Surrogate-model predictions

Formula & Space group & Case & Method & Remark & Result \\
\hline
monoclinic zirconium(IV) oxide & - & complex formed by a manganese interstitial defect and zinc at the zirconium position & ML-estimated DFT-HSE06 & - & binding energy E$_{b}$ ((Zn$_{\mathrm{Zr}}$-Mn$_{\mathrm{i}}$)′ from Zn$_{\mathrm{Zr}}$′′ + Mn$_{\mathrm{i}}^{•}$, isolated defects minus complex) 1.35 eV \\
diamond-cubic germanium & Fd$\bar{3}$m & complex formed by substitutional zinc and substitutional copper & ML-predicted DFT-HSE06 & - & binding energy E$_{b}$ ((Cu$_{\mathrm{Ge}}$-Zn$_{\mathrm{Ge}}$)′′ from Cu$_{\mathrm{Ge}}$′ + Zn$_{\mathrm{Ge}}$′′ + h⁺, isolated defects minus complex) 0.4 eV \\
diamond cubic elemental silicon & Fd$\bar{3}$m & complex formed by substitutional strontium and substitutional bismuth & ML-estimated DFT-HSE06 & - & binding energy E$_{b}$ (Fermi level at the conduction band minimum, isolated defects minus complex) 1.09 eV \\
alpha-quartz silicon(IV) oxide & P3$_{2}$21 & complex formed by an iron interstitial defect and strontium at the silicon position & ML-DFT-HSE06 & - & binding energy E$_{b}$ (Fermi level in the middle of the gap, isolated defects minus complex) 3.05 eV \\
C & Fd-3m & N on C's site next to interstitial Co & estimated DFT-HSE06 & - & binding energy E$_{b}$ ((N$_{\mathrm{C}}$-Co$_{\mathrm{i}}$)$^{•}$ from N$_{\mathrm{C}}^{×}$ + Co$_{\mathrm{i}}^{•}$, isolated defects minus complex) 1.16 eV \\
wurtzite AlN & P63mc & K on Al's site next to Mo on Al's site & surrogate DFT-HSE06 & - & binding energy E$_{b}$ ((K$_{\mathrm{Al}}$-Mo$_{\mathrm{Al}}$)$^{•}$ from K$_{\mathrm{Al}}$′ + Mo$_{\mathrm{Al}}^{••}$, isolated defects minus complex) 2.28 eV \\
beryllium monoxide & P6$_{3}$mc & boron diffusing interstitially, wurtzite, charge state +1 & ML-estimated DFT-r2SCAN & - & migration barrier 1.24 eV \\
tin(IV) oxide & P4$_{2}$/mnm & tantalum diffusing interstitially, rutile, charge state +4 & ML-estimated DFT-HSE06 & - & migration barrier 1.31 eV \\
monoclinic HfO2 & P21/c & Al on Hf's site next to a vacancy of Hf & estimated DFT-HSE06 & - & binding energy E$_{b}$ ((Al$_{\mathrm{Hf}}$-V$_{\mathrm{Hf}}$)′′′′′ from Al$_{\mathrm{Hf}}$′ + V$_{\mathrm{Hf}}$′′′′, isolated defects minus complex) -0.01 eV \\
alpha-quartz germanium(IV) oxide & P3$_{1}$21 & complex formed by tantalum at the germanium position and phosphorus at the germanium position & estimated DFT-HSE06 & shallow levels aren't counted & (+2/+1) thermodynamic transition level above the valence band edge 4.28 eV \\
theta-aluminum(III) oxide & - & complex formed by lanthanum at the aluminum position and chlorine at the oxygen position & ML-estimated DFT-HSE06 & - & binding energy E$_{b}$ (Fermi level at the valence band maximum, isolated defects minus complex) 0.01 eV \\
zinc blende gallium monoarsenide & - & complex formed by tellurium at the arsenic position and phosphorus at the gallium position & surrogate DFT-HSE06 & - & binding energy E$_{b}$ ((P$_{\mathrm{Ga}}$-Te$_{\mathrm{As}}$)$^{•}$ from P$_{\mathrm{Ga}}^{×}$ + Te$_{\mathrm{As}}^{•}$, isolated defects minus complex) 0.62 eV \\
zinc monoselenide & F$\bar{4}$3m & niobium diffusing interstitially, zinc-blende, charge state +2 & ML-predicted DFT-r2SCAN & - & migration barrier 1.28 eV \\
zinc blende gallium(III) antimonide & F$\bar{4}$3m & complex formed by a sodium interstitial defect and arsenic at the gallium position & ML-predicted DFT-HSE06 & - & binding energy E$_{b}$ ((As$_{\mathrm{Ga}}$-Na$_{\mathrm{i}}$)$^{•}$ from As$_{\mathrm{Ga}}^{×}$ + Na$_{\mathrm{i}}^{•}$, isolated defects minus complex) 0.29 eV \\
hafnium(IV) silicate & I4$_{1}$/amd & complex formed by germanium at the silicon position and barium at the hafnium position & surrogate DFT-HSE06 & - & binding energy E$_{b}$ ((Ba$_{\mathrm{Hf}}$-Ge$_{\mathrm{Si}}$)$^{••}$ from Ba$_{\mathrm{Hf}}^{•}$ + Ge$_{\mathrm{Si}}^{•}$, isolated defects minus complex) 0 eV \\
bixbyite diindium trioxide & - & complex formed by an iron interstitial defect and germanium at the indium position & surrogate DFT-HSE06 & - & binding energy E$_{b}$ (Fermi level in the middle of the gap, isolated defects minus complex) -0.32 eV \\
h-boron nitride & P6$_{3}$/mmc & complex formed by yttrium at the boron position and aluminum at the boron position & estimated DFT-HSE06 & - & binding energy E$_{b}$ (Fermi level at the valence band maximum, isolated defects minus complex) 0.66 eV \\
tungsten(IV) selenide & P6$_{3}$/mmc & calcium diffusing interstitially, bulk 2H, charge state +2 & ML-estimated DFT-r2SCAN & - & migration barrier 1.51 eV \\
gallium mononitride & P6$_{3}$mc & tungsten diffusing interstitially, wurtzite, charge state 0 & ML-predicted DFT-r2SCAN & - & migration barrier 1.49 eV \\
rhombohedral lanthanum aluminium oxide & - & complex formed by carbon at the aluminum position and beryllium at the aluminum position & ML-estimated DFT-HSE06 & - & binding energy E$_{b}$ ((Be$_{\mathrm{Al}}$-C$_{\mathrm{Al}}$)$^{•}$ from Be$_{\mathrm{Al}}^{×}$ + C$_{\mathrm{Al}}^{•}$, isolated defects minus complex) 0.52 eV \\
4H-carborundum & P6$_{3}$mc & complex formed by a lithium interstitial defect and phosphorus at the silicon position & surrogate DFT-HSE06 & - & binding energy E$_{b}$ ((P$_{\mathrm{Si}}$-Li$_{\mathrm{i}}$)$^{••}$ from P$_{\mathrm{Si}}^{•}$ + Li$_{\mathrm{i}}^{•}$, isolated defects minus complex) -0.43 eV \\
magnesium monoxide & Fm$\bar{3}$m & complex formed by rhenium at the magnesium position and silver at the magnesium position & ML-DFT-HSE06 & - & binding energy E$_{b}$ ((Ag$_{\mathrm{Mg}}$-Re$_{\mathrm{Mg}}$)′′ from Ag$_{\mathrm{Mg}}$′ + Re$_{\mathrm{Mg}}$′, isolated defects minus complex) -0.09 eV \\
gallium monophosphide & F$\bar{4}$3m & antimony diffusing interstitially, zinc-blende, charge state +3 & estimated DFT-r2SCAN & - & migration barrier 1.49 eV \\
cubic calcium difluoride & - & complex formed by a vacancy on the calcium sublattice and beryllium at the calcium position & ML-DFT-HSE06 & shallow levels aren't counted & (-1/-2) thermodynamic transition level above the valence band edge 2.28 eV \\
InGaZnO4 & P2/m & Be on Ga's site next to Sn on In's site, an ordered alloy & estimated DFT-HSE06 & - & binding energy E$_{b}$ (Fermi level at the conduction band minimum, isolated defects minus complex) 0.32 eV \\
zinc monoxide & P6$_{3}$mc & gallium–vacancy pair moving on the oxygen sublattice, wurtzite, charge state -1 & ML-predicted DFT-r2SCAN & - & migration barrier 2.51 eV \\
SiGe & F$\bar{4}$3m & boron diffusing interstitially, ordered zinc-blende, charge state +3 & estimated DFT-HSE06 & - & migration barrier 0.65 eV \\
cuprite (red copper oxide) & - & complex formed by gallium at the copper position and antisite copper on the oxygen sublattice & estimated DFT-HSE06 & - & binding energy E$_{b}$ ((Cu$_{\mathrm{O}}$-Ga$_{\mathrm{Cu}}$)$^{•}$ from Cu$_{\mathrm{O}}^{•}$ + Ga$_{\mathrm{Cu}}^{×}$, isolated defects minus complex) 1.22 eV \\
aluminium arsenide & F$\bar{4}$3m & nitrogen–vacancy pair moving on the arsenic sublattice, zinc-blende, charge state -3 & ML-estimated DFT-r2SCAN & - & migration barrier 2.7 eV \\
TiO2 & P42/mnm & Mo migration by the interstitial mechanism, rutile, charge +6 & ML-predicted DFT-r2SCAN & - & migration barrier 1.31 eV \\
yttrium sesquioxide & Ia$\bar{3}$ & scandium diffusing interstitially, bixbyite, charge state +1 & ML-estimated DFT-r2SCAN & - & migration barrier 1.65 eV \\
fluorite ceric oxide & - & complex formed by magnesium at the cerium position and aluminum at the cerium position & surrogate DFT-HSE06 & shallow levels aren't counted & (+2/+1) thermodynamic transition level above the valence band edge 0.51 eV \\